{"formula": "Zn(HSeO₃)₂", "sg": "P-1, #2", "xc": "ML-r2SCAN and r2SCAN+rVV10", "ionic permittivity": 3.5}
{"formula": "Co₂PuO₄", "sg": "Imma, #74", "xc": "ML-r2SCAN+U and HSE06", "ionic permittivity": 9}
{"formula": "Sc2TiVO6", "sg": "R3", "xc": "ML-r2SCAN+U and HSE06", "ionic permittivity": 14}
{"formula": "Rb₃Mn₂AsO₆", "sg": "C2/m, #12", "xc": "ML-r2SCAN+U and HSE06", "ionic permittivity": 8}
{"formula": "LaInSe₃", "sg": "Pnma, #62", "xc": "ML-r2SCAN and r2SCAN+rVV10", "ionic permittivity": 15}
{"formula": "Mg₃₀CdZnO₃₂", "sg": "P4/mmm, #123", "xc": "ML-r2SCAN and r2SCAN+rVV10", "ionic permittivity": 7}
{"formula": "K₅GeSe₃S₂", "sg": "C2/c, #15", "xc": "ML-r2SCAN and r2SCAN+rVV10", "ionic permittivity": 3.2}
{"formula": "OsSiO₄", "sg": "I4₁md, #109", "xc": "ML-PBEsol+U", "ionic permittivity": 10}
{"formula": "RbCeO(AsO₄)", "sg": "C2/c, #15", "xc": "ML-r²SCAN", "ionic permittivity": 8}
{"formula": "Mg₅Se₄S", "sg": "R-3m, #166", "xc": "ML-r2SCAN and r2SCAN+rVV10", "ionic permittivity": 10}
{"formula": "CaTm2Al2O7", "sg": "I4/mmm", "xc": "ML-r2SCAN and HSE06", "ionic permittivity": 24}
{"formula": "CaZn₂(AsO₄)₂", "sg": "P-1, #2", "xc": "ML-r²SCAN", "ionic permittivity": 5}
{"formula": "SrCa₅Te₆", "sg": "P-43m, #215", "xc": "ML-r²SCAN", "ionic permittivity": 5}
{"formula": "Cr₂MnTeO₈", "sg": "Cmmm, #65", "xc": "ML-r2SCAN+U and HSE06", "ionic permittivity": 7}
{"formula": "Cd(OH)F (cadmium hydroxyfluoride)", "sg": "P2₁2₁2₁, #19", "xc": "ML-r²SCAN", "ionic permittivity": 5}
{"formula": "MgSe (magnesium selenide)", "sg": "P6₃/mmc, #194", "xc": "ML-r2SCAN and r2SCAN+rVV10", "ionic permittivity": 8}
{"formula": "FeSnNbO₆", "sg": "P4₂nm, #102", "xc": "ML-r2SCAN+U and HSE06", "ionic permittivity": 25}
{"formula": "Be₃Zn₉As₈", "sg": "P-4n2, #118", "xc": "ML-r²SCAN", "ionic permittivity": 11}
{"formula": "SbBiO₃", "sg": "P2₁/c, #14", "xc": "ML-r2SCAN+U and HSE06", "ionic permittivity": 15}
{"formula": "K₂SeBr₆ (potassium hexabromoselenate)", "sg": "P2₁/c, #14", "xc": "ML-r2SCAN and r2SCAN+rVV10", "ionic permittivity": 4.0}
{"formula": "CrAlSiO₅", "sg": "Pnnm, #58", "xc": "ML-r2SCAN+U and HSE06", "ionic permittivity": 3.7}
{"formula": "As₂PPtS₈", "sg": "C2, #5", "xc": "ML-r2SCAN and r2SCAN+rVV10", "ionic permittivity": 2.3}
{"formula": "KCoTiSe₃", "sg": "P2₁/m, #11", "xc": "ML-r2SCAN and r2SCAN+rVV10", "ionic permittivity": 11}
{"formula": "Sr(HSO₃)₂", "sg": "P-1, #2", "xc": "ML-r2SCAN and r2SCAN+rVV10", "ionic permittivity": 3.2}